# Learned estimates of DFT results for materials that may not exist

With ML-r2SCAN+rVV10, we obtain for La6FeS2N5O9 in C2/c a 13 component of the elastic stiffness tensor in Voigt notation of 74 GPa. With ML-r2SCAN, we obtain for BaSr7Ca4 in Cm a 13 component of the elastic stiffness tensor in Voigt notation of 6 GPa.